Estimated by a model fitted to DFT

B2 YAg(111) on top of cubic YB6(111); ML-predicted r2SCAN+rVV10; work of separation: 1.86 J/m²
P-6m2 LiPd(10-11) on Fm-3m KBr(100); ML-predicted r2SCAN+rVV10 (remark: this method failed a lab check: work of separation); work of separation: 0.56 J/m²
Cmcm Al2TiO5(010) on Fm-3m SrF2(110); ML-predicted r2SCAN+rVV10; work of separation: 0.86 J/m²
trigonal NiTe2(0001) on top of rhombohedral PtTe(0001); ML-predicted r2SCAN+rVV10; work of separation: 0.69 J/m²
Ca(111) on TiAl-ended Ti3AlC(001) (antiperovskite structure); ML-predicted r2SCAN+rVV10 (remark: this method has passed no lab check, and failed one on pairs that react); work of separation: 1.54 J/m²
L12 ThRh3(100) on top of cubic NiAl(110); ML-predicted r2SCAN+rVV10; work of separation: 4.29 J/m²
orthorhombic SnS(100) on top of TiSi2-type RuAl2(001); ML-predicted r2SCAN+rVV10; work of separation: 1.22 J/m²
hexagonal Mg(10-10) on top of fcc Pd(100); ML-predicted r2SCAN+rVV10; work of separation: 3.98 J/m²